Machine-learning estimates, not calculations

β-silicon nitride, Ca substitutional on Si paired with interstitial C (Ca_Si–Cᵢ) by ML-estimated DFT-HSE06 -> E_b for (Ca_Si–Cᵢ)⁻⁴ formed from Ca_Si⁻² + Cᵢ⁻² (positive means attraction) -1.26 eV
monoclinic hafnium oxide, Ni substitutional on Hf paired with a Si substitutional on Hf (Ni_Hf–Si_Hf) by ML-DFT-HSE06 -> E_b for (Ni_Hf–Si_Hf)⁻² formed from Ni_Hf⁻² + Si_Hf⁰ (positive means attraction) 0.62 eV
germanium, substitutional Si paired with interstitial vanadium by estimated DFT-HSE06 -> E_b for (Si_Ge–vanadiumᵢ)⁺² formed from Si_Ge⁰ + vanadiumᵢ⁺² (positive means attraction) 0.04 eV
HZO [#7], Al substitutional on Zr paired with a Ti substitutional on Zr (Al_Zr–Ti_Zr), an ordered alloy by ML-predicted DFT-HSE06 -> E_b for (Al_Zr–Ti_Zr)⁺¹ formed from Al_Zr⁰ + Ti_Zr⁺¹ (positive means attraction) 0.39 eV
4H-SiC [P63mc], C on Si's site next to Fe on Si's site by ML-predicted DFT-HSE06 -> E_b for (C_Si–Fe_Si)⁻¹ formed from C_Si⁰ + Fe_Si⁻¹ (positive means attraction) 0.24 eV
diamond cubic Si [Fd-3m], interstitial Na next to interstitial vanadium (V, which isn't a vacancy) by surrogate DFT-HSE06 -> E_b for p-type limit, E_F = E_v (positive means attraction) -0.5 eV
cubic scandium oxide [#206], interstitial H paired with interstitial vanadium by ML-estimated DFT-HSE06 -> E_b for (Hᵢ–vanadiumᵢ)⁺² formed from Hᵢ⁺¹ + vanadiumᵢ⁺¹ (positive means attraction) 0.37 eV
β-Ga2O3 [C2/m], Mg on Ga's site next to Ni on Ga's site by ML-DFT-HSE06 -> E_b for (Mg_Ga–Ni_Ga)⁺¹ formed from Mg_Ga⁰ + Ni_Ga⁺¹ (positive means attraction) 0.4 eV
magnesium oxide, F substitutional on O paired with a vacancy on the Mg sublattice (F_O–V_Mg) by ML-DFT-HSE06 -> E_b for (F_O–V_Mg)⁻¹ formed from F_O⁺¹ + V_Mg⁻² (positive means attraction) 1.36 eV
gallium nitride, interstitial Cl paired with interstitial Fe (Clᵢ–Feᵢ) by surrogate DFT-HSE06 -> E_b for (Clᵢ–Feᵢ)⁰ formed from Clᵢ⁻¹ + Feᵢ⁺¹ (positive means attraction) 1.13 eV
bixbyite yttrium oxide, C substitutional on O paired with a Lu substitutional on Y (C_O–Lu_Y) by ML-estimated DFT-HSE06 -> E_b for (C_O–Lu_Y)⁺⁴ formed from C_O⁺⁴ + Lu_Y⁰ (positive means attraction) 0.28 eV
α-Al2O3 [R-3c], Sc on Al's site next to interstitial F by ML-estimated DFT-HSE06 -> E_b for (Sc_Al–Fᵢ)⁰ formed from Sc_Al⁰ + Fᵢ⁰ (positive means attraction) 0.63 eV
gallium phosphide, Ca substitutional on Ga paired with a Hf substitutional on Ga (Ca_Ga–Hf_Ga) by ML-predicted DFT-HSE06 -> E_b for (Ca_Ga–Hf_Ga)⁰ formed from Ca_Ga⁻¹ + Hf_Ga⁺¹ (positive means attraction) 0.37 eV
monoclinic zirconia [#14], Nb substitutional on Zr paired with interstitial Be (Nb_Zr–Beᵢ) by ML-DFT-HSE06 -> E_b for Fermi level at the host's own trapped hole's level (positive means attraction) -0.2 eV
aluminum nitride, As substitutional on N paired with a Mn substitutional on Al (As_N–Mn_Al) by ML-DFT-HSE06 -> E_b for (As_N–Mn_Al)⁻¹ formed from As_N⁰ + Mn_Al⁻¹ (positive means attraction) 0.32 eV
bixbyite In2O3 [Ia-3], interstitial N next to interstitial vanadium (V, which isn't a vacancy) by ML-DFT-HSE06 -> E_b for E_F = E_v + E_g/2 (positive means attraction) 0.61 eV